A fitted model's guesses for possibly hypothetical materials (not simulated directly).

rhombohedral Ba2SbI in R-3m; ML-rev-vdW-DF2; formation energy -1.4 eV/atom
orthorhombic GdAuTi2O6 in Pmc2_1; ML-HSE06; estimated band gap 2.9 eV
BaCdHg4O4 in Cm, (010) surface; ML-r2SCAN; surface energy 0.4 J/m2
film of rhodium(001) on dititanium nitride (101); ML-r2SCAN+rVV10 (remark: this method failed a lab check); work of separation 4.6 J/m²
orthorhombic La3Zr4C4Cl5 in Aea2; ML-r2SCAN, from the Fermi surface; mean plasma frequency 2.3 eV
Sn8TaSb7O28 in Cm; ML-r2SCANh; formation energy -1.6 eV/atom
monoclinic CaScAlSiO6 in P2_1/c; ML-r2SCAN; shear modulus 69 GPa
amorphous silica covered by In3Ir; ML-r2SCAN (remark: a learned potential made the glass); unrelaxed work of separation 0.1 J/m²
LiWNbO6 in R3; ML-r2SCAN (remark: without LO-TO splitting); highest zone-center phonon frequency 967 cm-1
amorphous nickel-cobalt-phosphorus (80 at.% Ni, 8 at.% Co and 12 at.% P); ML-r2SCAN (remark: a learned potential made the glass; the modulus is about 15% above a fully relaxed glass's); Young's modulus 124 GPa
tetragonal ScLa2P2 in P4/mbm; ML-r2SCAN; plasma frequency 2.3 eV
triclinic Hf7OsO16 in P1, missing oxygen atom (v_O); ML-DD-RSH-CAM (remark: further charges may be stable); transition level above valence band (+1/0) 2.5 eV
trigonal Cs3Sc8Zr4O8Se8(10-10) slab in P321; ML-r2SCAN; work function 2.8 eV
MgNi on amorphous HfSiO4 with 7 O/nm² between them; ML-r2SCAN (remark: a learned potential made the glass); unrelaxed work of separation 2.3 J/m²
orthorhombic LaPtAu in Cmcm; ML-r2SCAN; phonon-limited resistivity at 300 K 29 μΩ cm
aluminum arsenide (111)A/nickel bromide (0001) heterojunction; ML-r2SCAN+rVV10 with HSE06 band edges; valence offset (film less substrate) 1.8 eV
KAg2As in I41/amd; ML-HSE06+D3; estimated band gap 1.3 eV
monoclinic VPdSi in C2/c; ML-r2SCAN; formation energy -0.5 eV/atom
amorphous Si28Sc5.2Ta4.1O39.4N23.2; ML-r2SCAN (remark: a learned potential made the glass); formation energy -2.2 eV/atom
Rb8FeH3Cl5F3 in P-1; ML-HSE06; estimated band gap 3.8 eV
tetragonal GdCr2P2 in I4/mmm; ML-r2SCAN; shear modulus 59 GPa
triclinic Ba2Al3O6F in P-1; ML-r2SCAN; estimated band gap 5.0 eV
Co(0001) on Nb2C(01−12) (anti-CdI2 structure); ML-r2SCAN+rVV10 (remark: this method failed a lab check); work of separation 3.7 J/m²
amorphous Zr17.2Y10.6Bi8.8O63.4; ML-r2SCAN+rVV10 (remark: a learned potential made the glass); density 6.3 g/cm³
tetragonal AlZnIn12Pt3 in I4/mmm, (Al_Zn + Zn_Al) defect complex, charge: 0; ML-r2SCAN; energy to exchange two nearby atoms 0.1 eV
film of strontium(111) on aluminum fluoride (11−20); ML-r2SCAN+rVV10 with HSE06 band edges; electron barrier 1.9 eV
amorphous Ta15.6Si12.5Sc3.1O68.8; an ML model of a learned potential; density 4.8 g/cm³
amorphous Ni76Ga14Nb10 oxide; ML-r2SCAN+rVV10 (remark: a learned potential made the glass); formation energy -1.8 eV/atom
cubic ScHfMn4 in F-43m; ML-r2SCAN; formation energy -0.1 eV/atom
F-43m ZnSe(110) on R3c LiNbO3(11-20); ML-r2SCAN+rVV10 with HSE06 band edges; valence offset (film less substrate) 3.0 eV
orthorhombic C3H10N2TeMg in Pbcm; ML-r2SCAN+rVV10; mean electron effective mass 0.9 m_e
rhodium(100)–single-layer palladium diselenide interface; ML-r2SCAN+rVV10; unrelaxed work of separation 3.1 J/m²